Surrogate-model predictions

{"formula": "polar orthorhombic HfO2", "case": "Mo replacing a Hf atom beside a Lu_Hf substitution", "xc": "surrogate HSE06", "remark": "shallow levels aren't counted", "-4/-5 charge-state transition energy above the VBM [eV]": 5.66}
{"formula": "3C-SiC", "sg": "F-43m", "case": "complex of B replacing a Si atom and a Mg_Si substitution", "xc": "ML-estimated HSE06", "remark": "shallow levels aren't counted", "-1/-2 level relative to the VBM [eV]": 1.2}